Calculated results with some random noise added

monoclinic HfO₂ (P2₁/c), Hᵢ-Oᵢ pair | approximate hybrid DFT (HSE06) | (1+/1-) level relative to the valence band maximum: 2.1 eV
hexagonal GaN, point defect Mn_Ga | approximate hybrid DFT (HSE06) | (2+/1+) level relative to the valence band maximum: 0.19 eV